README: all listed values are machine-learned estimates of what the stated method would give and should not be cited as calculations or measurements. Some random noise has been added.

For silicon containing the F_i defect attached to a monovacancy with one Te substituted in its first shell (remark: all defects neutral), the ML-predicted HSE06 interstitial-to-cluster binding energy is 2.8 eV.
The ML-predicted HSE06 binding energy for tetragonal SrTiO3 containing an interstitial Ni atom and W on the Sr sublattice as nearest neighbours (remark: all defects neutral) is about 2.0 eV.
Modelling the Li_i defect adjacent to the O vacancy in Hf0.5Zr0.5O2 in hafnia's polar orthorhombic form, with Hf and Zr in alternate (001) planes (remark: all defects neutral) with ML-predicted HSE06, one finds that the binding energy is 1.1 eV.
The short answer is that the ML-predicted r2SCAN dopant segregation energy for an extra C atom between lattice sites at the interface of Hf on Si(110) (remark: an idealized interface) is about -3.3 eV.
